SiGe3 covered by amorphous Al0.7Si0.3O1.65 / ML-r²SCAN with hybrid band edges (remark: a learned potential made the glass; this method failed a lab check) / electron barrier 2.90 eV
Ir2Te2BrI (space group Pmm2) / ML-r²SCAN+rVV10 / predicted band gap 0.00 eV